| crystal | symmetry | case | functional | remark | result |
|---|---|---|---|---|---|
| interface of Hg$_{0.3125}$Mg$_{0.6875}$Se$_{0.9375}$Te$_{0.0625}$ with GaSb, pseudomorphic on CdSe(110) | - | - | ML-HSE06 with spin–orbit coupling | this method failed a lab check | hole barrier from the first layer into the second -1.59 eV |
| c-BN(110) covered by ZrN | - | - | ML-r2SCAN with HSE06 band edges | this method failed a lab check | electron barrier 2.78 eV |
| Ta alloyed with Be (T = 500 K) | - | - | ML-r2SCAN | - | free energy of segregation to grain boundaries -1.78 eV |
| Pt$_3$SnTe$_2$ (021) | Cmcm | - | ML-r2SCAN | - | work function 4.67 eV |
| PtTe/monolayer GeS contact | - | - | ML-r2SCAN+rVV10 with HSE06 band edges | this method failed a lab check | electron barrier 1.56 eV |
| Fe8O9(OH)6 | P1 | - | ML-r2SCAN+U | - | shear modulus 53 GPa |
| Ga(010)/monolayer phosphorene contact | - | - | ML-r2SCAN+rVV10 with HSE06 band edges | this method failed a lab check | electron barrier 0.56 eV |
| RbLiMnSe2 | P-1 | - | ML-r2SCAN | - | hole mass 3.6 m_e |
| Al$_4$Ga$_4$Y$_3$ (010) | Immm | - | ML-r2SCAN | - | work function 4.11 eV |
| ZnSe2 | Pa-3 | - | ML-r2SCAN | without LO-TO splitting | top optical phonon 266 cm⁻¹ |
| Hf$_4$Nb$_5$Ni$_6$V$_5$ | P3m1 | - | ML-r2SCAN | - | bulk modulus 173 GPa |
| amorphous Te$_{0.47}$Al$_{0.3}$Ta$_{0.13}$Bi$_{0.1}$O$_x$ | - | - | ML-r2SCAN+rVV10 | a learned potential made the glass | Young's modulus 61 GPa |
| Ti4Mn28Ge3As7P21S | P4mm | - | ML-HSE06 | - | predicted band gap 0.00 eV |
| Si(100) covered by YNi, with interfacial Ga | - | - | ML-r2SCAN | - | interface energy -0.76 J/m² |
| rock-salt LiF(100) deposited on cubic ZrO$_2$(111) | - | - | ML-r2SCAN+rVV10 with HSE06 band edges | - | valence offset (film less substrate) -2.51 eV |
| Ga$_3$V$_4$Zn | Pmna | - | ML-PBEsol with spin–orbit coupling | - | resistivity at 300 K 29.1 μΩ cm |
| interface of InP$_{0.375}$As$_{0.625}$ with Ga$_{0.375}$In$_{0.625}$As, pseudomorphic on InP(001) | - | - | ML-HSE06 with spin–orbit coupling | this method failed a lab check | hole barrier from the first layer into the second -0.08 eV |
| Se12Ru3Tc | Cmmm | - | ML-r2SCAN | - | shear modulus 60 GPa |
| HfNa$_2$O$_3$ | C2/c | - | ML-r2SCAN | - | electronic permittivity 3.24 |
| Ru(10-11)/monolayer Bi$_2$Se$_3$ contact | - | - | ML-r2SCAN+rVV10 with HSE06 band edges | this method failed a lab check | electron barrier -0.52 eV |
| Ir$_3$SiZn$_2$ (110) | Pmmn | - | an ML model of the study of adsorption in HSE06 (starting from r2SCAN's structures) | - | adsorption energy of F by HSE06 -0.18 eV |
| AgCs$_3$P$_2$Rb$_2$ | P6$_3$/mmc | at 300 K | ML-r2SCAN | - | isotopically pure lattice thermal conductivity 0.51 W/(m K) |
| Br$_4$K$_3$Na | C2/c | - | ML-HSEsol | - | electronic permittivity 2.50 |
| amorphous Sr$_{0.33}$Al$_{0.32}$Sc$_{0.18}$Ta$_{0.17}$O$_x$ | - | - | ML-r2SCAN+rVV10 | a learned potential made the glass | density 4.75 g/cm³ |